Calculated results with some random noise added

## ordered zinc-blende SiGe, Cu diffusing interstitially, charge state 0, unpaired electrons: 1
approximate r2SCAN results
remark: At the lowest form or the saddle a carrier is only weakly bound, and spreads over much of the supercell; The lowest form's or the saddle's largest moves, in the smaller cell and then in HSE06, add up to over 0.8 Å, so HSE06's value is less sure
3D migration energy barrier Em: 0.23 eV

## In2O3 (space group Ia-3), Ge migration by the interstitial mechanism, bixbyite, charge +4
approximate r2SCAN results
remark: r2SCAN's barrier changed by -0.67 eV from the smaller supercell to the larger, so it may not be converged in the cell's size
3D migration energy barrier Em: 1.16 eV

## ordered crystalline InGaZnO4, Ti diffusing interstitially, charge state +4
approximate r2SCAN results
remark: In r2SCAN a form with the displaced host atom further from the guest, or the host further rearranged, lies up to 0.9 eV below the lowest compact form
Em along [0 1 0]: 1.58 eV

## ZrSiO4 (space group I41/amd), Ti migration by the interstitial mechanism, zircon-type, charge +2, unpaired electrons: 2
approximate r2SCAN results
Em along [0 0 1]: 0.45 eV

## SiC (space group P63mc), Se migration by the vacancy mechanism, 4H, on Si's site, paired with a vacancy of Si, charge +1, unpaired electrons: 1
approximate HSE06 results
Em in the (0 0 1) plane: 6.95 eV

## tetragonal SrTiO3, C diffusing interstitially, charge state +4
approximate r2SCAN results
3D migration energy barrier Em: 2.25 eV

## β-Ga2O3, C diffusing interstitially, charge state 0
approximate HSE06 results
Em along [0 1 0]: 2.2 eV

## β-Si3N4, migration of the P_N–Va_N pair, charge state +1
approximate r2SCAN results
remark: At the highest saddle the closed shell isn't the lowest electronic state
Em along [0 0 1]: 4.09 eV

## diamond-cubic C, migration of the O_C–Va_C pair, charge state -1, unpaired electrons: 3
approximate r2SCAN results
remark: The lowest form's or the saddle's largest moves, in the smaller cell and then in HSE06, add up to over 0.8 Å, so HSE06's value is less sure; If the spin changes on the way, to 1 unpaired electrons, the barrier in r2SCAN could be as low as 4.81 eV; If the spin changes on the way, to 1 unpaired electrons, the barrier in HSE06 could be as low as 5.16 eV
3D migration energy barrier Em: 5.08 eV

## zinc-blende BAs, vanadium diffusing interstitially, charge state 0, unpaired electrons: 1
approximate r2SCAN results
remark: If the spin changes on the way, to 3 unpaired electrons, the barrier in r2SCAN could be as low as 2.75 eV; If the spin changes on the way, to 3 unpaired electrons, the barrier in HSE06 could be as low as 2.60 eV
3D migration energy barrier Em: 3.83 eV

## rhombohedral YOF, C diffusing interstitially, charge state -2
approximate HSE06 results
remark: At the highest saddle the closed shell isn't the lowest electronic state
Em in the (0 0 1) plane: 2.32 eV

## rutile TiO2, C diffusing interstitially, charge state +4
approximate r2SCAN results
Em along [0 0 1]: 1.15 eV

## rutile SnO2, Mo diffusing interstitially, charge state +3, unpaired electrons: 3
approximate HSE06 results
remark: At the lowest form or the saddle a carrier is only weakly bound, and spreads over much of the supercell; If the spin changes on the way, to 1 unpaired electrons, the barrier in r2SCAN could be as low as 1.38 eV; If the spin changes on the way, to 1 unpaired electrons, the barrier in HSE06 could be as low as 1.51 eV
Em along [1 0 0]: 2.14 eV

## bixbyite Y2O3, Ar diffusing interstitially, charge state 0
approximate r2SCAN results
3D migration energy barrier Em: 1.96 eV

## zinc-blende InP, migration of the Se_P–Va_P pair, charge state 0
approximate HSE06 results
3D migration energy barrier Em: 2.49 eV

## fcc Pt, migration of the Al_Pt–Va_Pt pair
approximate r2SCAN results
3D migration energy barrier Em: 0.68 eV

## zinc-blende GaAs, migration of the Ca_Ga–Va_Ga pair, charge state -4
approximate r2SCAN results
remark: The guest and the vacancy have formal charges of one sign, so they may repel, and be kept together only by the definition; The r2SCAN search in 216 sites also met a path whose top is at only about 1.9 eV; The lowest form's or the saddle's largest moves, in the smaller cell and then in HSE06, add up to over 0.8 Å, so HSE06's value is less sure
3D migration energy barrier Em: 1.28 eV

## wurtzite BeO, In diffusing interstitially, charge state +3
approximate r2SCAN results
remark: In r2SCAN a form with the displaced host atom further from the guest, or the host further rearranged, lies up to 0.2 eV below the lowest compact form
Em in the (0 0 1) plane: 2.11 eV

## HfO2 (space group Pca21), Ni migration by the interstitial mechanism, polar orthorhombic, charge +2, unpaired electrons: 2
approximate r2SCAN results
Em along [0 0 1]: 1.97 eV

## LaAlO3 (space group R-3c), Ti migration by the interstitial mechanism, rhombohedral, charge +2
approximate r2SCAN results
remark: At the highest saddle the closed shell isn't the lowest electronic state; If the spin changes on the way, to 2 unpaired electrons, the barrier in r2SCAN could be as low as 0.64 eV; If the spin changes on the way, to 2 unpaired electrons, the barrier in HSE06 could be as low as 0.59 eV
Em along [1 2 -1]: 1.47 eV